Estimates for ideal, clean interfaces

Q: What does estimated r2SCAN+rVV10 give for the interface between V(110) and Mo2C(111) (ζ-Fe2N type) (remark: this method has passed no lab check, and failed one on pairs that react)?
A: The work of separation is 4.72 J/m².

Q: What does estimated r2SCAN+rVV10 give for hexagonal WC(11-20) on rhombohedral RbNdSe2(0001) (remark: this method failed a lab check: work of separation)?
A: The work of separation is 0.43 J/m².

Task: estimate the estimated r2SCAN+rVV10 result for tetragonal Pt2Si(100) on monoclinic Ni3Sn4(001).
Answer: work of separation 2.6 J/m²

Q: What does estimated r2SCAN+rVV10 give for cubic Fe3Al(100) on orthorhombic Sr3As4(110) (remark: this method failed a lab check: work of separation)?
A: The work of separation is 2.26 J/m².

Q: What does estimated r2SCAN+rVV10 give for Pm-3m TaIr3(100) on Fm-3m Al(111)?
A: The work of separation is 5.65 J/m².

Q: What does estimated r2SCAN+rVV10 give for I4/mcm Ta2Si(112) on P63/mmc MgMoN2(0001) (remark: this method failed a lab check: work of separation)?
A: The work of separation is 3.16 J/m².

Q: What does estimated r2SCAN+rVV10 give for cubic ScAs(100) on orthorhombic CoB(110)?
A: The work of separation is 2.58 J/m².

Task: estimate the estimated r2SCAN+rVV10 result for the interface between Pt(001) and C-terminated Ti3AlC(001) (antiperovskite type) (remark: this method has passed no lab check, and failed one on pairs that react).
Answer: work of separation 4.78 J/m²